At the ML-r²SCAN level, Mn8Mg4Y2Ca3Se4 (P3m1, #156) shows a unscreened plasma energy of free electrons of 1.43 eV.